the In$_{0.8125}$Ga$_{0.1875}$As/In$_{0.8125}$Al$_{0.1875}$As heterojunction on InP(001) was studied in ML-HSE06 + SOC (remark: this method failed a lab check), where its conduction band offset ΔE$_c$ (positive if lower in the first layer) equals 0.23 eV. Within ML-r2SCAN+rVV10, orthorhombic SrSnO$_3$(010)/tetragonal Rb$_2$CaH$_4$(001) (remark: this method failed a lab check) is found to have an interfacial work of separation of 1.86 J/m². Y$_2$CoMgAl$_4$ (Amm2, orthorhombic) was studied in ML-DFT (r2SCAN), where its bulk modulus equals 78 GPa. Within ML-DFT (r2SCAN), ScRhPdZn (F-43m, cubic) is found to have a shear modulus of elasticity of 47.5 GPa.